trigonal Ir₃PdSn₂₈Y₈ (P3m1, No. 156) by ML-r²SCAN => lowest plasmon 14.0 eV
tetragonal Ni₃PY (I4mm, No. 107) by ML-r²SCAN => lowest plasmon 16.7 eV
cubic AsNbV (I-43d, No. 220) by ML-r²SCAN => lowest plasmon 21.4 eV
La3Ni4PRu2 (Cmcm) by ML-r²SCAN => lowest plasmon 12.7 eV
Sc2MgFe4Ga (P4/mmm) by ML-r²SCAN => lowest plasmon 14.7 eV
orthorhombic Al₄Mg₅Pt₄ (Pmn2₁, No. 31) by ML-r²SCAN => lowest plasmon 15.8 eV
tetragonal CaMg₄Pd₂ (P4₂/mnm, No. 136) by ML-r²SCAN => lowest plasmon 8.7 eV
monoclinic GaLa₄PSe₂ (P2/m, No. 10) by ML-r2SCAN+rVV10 => lowest plasmon 12.2 eV